Machine-learning estimates, not calculations

| Formula | Symmetry | System | Functional | Result |
|---|---|---|---|---|
| α-Al2O3 | - | Si on the Al sublattice immediately neighbouring the C_i defect | ML-predicted HSE06 | binding energy (positive if they attract) (Si_Al(+1) + C_i(+1) → Si_Al–C_i(+2)) -0.07 eV |
| monoclinic HfO2 | - | nearest-neighbour configuration of the Fe_Hf substitutional defect and Zr at a site normally held by Hf | estimated HSE06 | defect-pair binding energy for Fe_Hf(-1) + Zr_Hf(0) → Fe_Hf–Zr_Hf(-1) 0 eV |
| monoclinic ZrO2 | - | empty Zr lattice site and an empty Zr lattice site side by side | estimated HSE06 | neutral binding energy 1.06 eV |
| silicon | - | As-on-Si substitution in the first coordination shell of a single Cu interstitial | ML-HSE06 | binding energy (positive if they attract) (As_Si(+1) + Cu_i(0) + e⁻ → As_Si–Cu_i(0)) 0.43 eV |
| 4H-SiC | P63mc | Be on C's site next to Ge on Si's site | ML-estimated HSE06 | pair binding energy for a Fermi level at the valence band's top 0.48 eV |
| zinc-blende GaAs | - | complex of a Cd_Ga substitution and Mn at a Ga site | estimated HSE06 | binding energy (Fermi level at mid-gap) -0.22 eV |